In<sub>0.75</sub>Al<sub>0.1875</sub>Ga<sub>0.0625</sub>As/AlAs<sub>1−x</sub>Sb<sub>x</sub> (x = 0.75) heterojunction on InAs<sub>0.5</sub>P<sub>0.5</sub>(001)
functional: ML-HSE06 + spin-orbit coupling
remark: this method failed a lab check
ΔE<sub>c</sub> (second layer relative to the first layer): 0.96 eV

In<sub>0.4375</sub>Ga<sub>0.5625</sub>As<sub>0.9375</sub>Sb<sub>0.0625</sub>/InAs<sub>1−x</sub>P<sub>x</sub> (x = 0.625) heterojunction on GaAs(001)
functional: ML-HSE06 + spin-orbit coupling
remark: this method failed a lab check
ΔE<sub>c</sub> (second layer relative to the first layer): 0.05 eV